Surrogate-model predictions

According to ML-predicted r²SCAN+rVV10, Pt(111) on a B-terminated aluminium diboride-structured MgB2(10−14) substrate (remark: this method has passed no lab check, and failed one on pairs that react) has a W_sep of 3.88 J/m^2. At the ML-predicted r²SCAN+rVV10 level, W(110) (Im-3m) on a MgWO4(010) (P2/c) substrate (remark: this method failed a lab check: work of separation) shows a W_sep of 1.21 J/m^2. According to ML-predicted r²SCAN+rVV10, SiO2(001) (I-42d) on a BaGeF6(01-12) (R-3m) substrate has a W_sep of 1.94 J/m^2. At the ML-predicted r²SCAN+rVV10 level, C2/c BiVO4(010) on Fm-3m CoO(100) shows a W_sep of 0.91 J/m^2. According to ML-predicted r²SCAN+rVV10, Sc2C(0001) (P-3m1) on a TaN(10-10) (P-6m2) substrate has a W_sep of 3.9 J/m^2. According to ML-predicted r²SCAN+rVV10, Fe(100) (Im-3m) on a NaBr(100) (Fm-3m) substrate (remark: this method failed a lab check: work of separation) has a W_sep of 0.41 J/m^2. According to ML-predicted r²SCAN+rVV10, ThGe(100) (Fm-3m) on a Mo3Si(100) (Pm-3n) substrate has a W_sep of 2.82 J/m^2. According to ML-predicted r²SCAN+rVV10, Co(110) (Fm-3m) on a Ge(110) (Fd-3m) substrate (remark: this method failed a lab check: work of separation) has a W_sep of 3.09 J/m^2. At the ML-predicted r²SCAN+rVV10 level, P42/mnm GeO2(100) on I4/mmm Ba2PbO4(110) shows a W_sep of 1.2 J/m^2. At the ML-predicted r²SCAN+rVV10 level, Ba3V2O8(01-12) (R-3m) on a PrScO3(100) (Pnma) substrate shows a W_sep of 1.23 J/m^2. At the ML-predicted r²SCAN+rVV10 level, Cmc21 MoP2(111) on Fd-3m Si(111) (remark: this method failed a lab check: work of separation) shows a W_sep of 2.28 J/m^2. At the ML-predicted r²SCAN+rVV10 level, Ti3SiC2(0001) (P63/mmc) on an In6WO12(0001) (R-3) substrate (remark: this method failed a lab check: work of separation) shows a W_sep of 3.78 J/m^2. According to ML-predicted r²SCAN+rVV10, Ag(111) (Fm-3m) on a Ti3O(0001) (P-31c) substrate has a W_sep of 3.55 J/m^2. At the ML-predicted r²SCAN+rVV10 level, SrO(100) (Fm-3m) on a K2PdCl4(001) (P4/mmm) substrate shows a W_sep of 0.46 J/m^2. According to ML-predicted r²SCAN+rVV10, Ba2CaWO6(110) (I4/m) on a NbRuSb(100) (F-43m) substrate has a W_sep of 1.57 J/m^2. At the ML-predicted r²SCAN+rVV10 level, YGa2(10-11) (P6/mmm) on a NbGa3(001) (I4/mmm) substrate shows a W_sep of 2.51 J/m^2. At the ML-predicted r²SCAN+rVV10 level, Mo(110) (Im-3m) on a Ru4Si3(001) (Pnma) substrate shows a W_sep of 4.72 J/m^2. According to ML-predicted r²SCAN+rVV10, YB6(110) (Pm-3m) on a CuInSe2(110) (I-42d) substrate (remark: this method failed a lab check: work of separation) has a W_sep of 1.55 J/m^2. At the ML-predicted r²SCAN+rVV10 level, Co(0001) (P63/mmc) on a SrF2(111) (Fm-3m) substrate (remark: this method failed a lab check: work of separation) shows a W_sep of 0.45 J/m^2. According to ML-predicted r²SCAN+rVV10, Ti(0001) on a C(0001) (graphite type) substrate (remark: this method failed its lab check) has a W_sep of 1.79 J/m^2. At the ML-predicted r²SCAN+rVV10 level, Ba2ZnBi2(010) (Ibam) on a BaTiF6(01-12) (R-3m) substrate shows a W_sep of 0.6 J/m^2. At the ML-predicted r²SCAN+rVV10 level, TiO(201) (C2/m) on a Tl(10-11) (P63/mmc) substrate shows a W_sep of 1.36 J/m^2. At the ML-predicted r²SCAN+rVV10 level, Pd2Si(10-10) (P-62m) on a RbLuS2(10-14) (R-3m) substrate (remark: this method failed a lab check: work of separation) shows a W_sep of 0.88 J/m^2. At the ML-predicted r²SCAN+rVV10 level, NbGa3(001) (I4/mmm) on a RbTbSe2(10-14) (R-3m) substrate (remark: this method failed a lab check: work of separation) shows a W_sep of 0.78 J/m^2.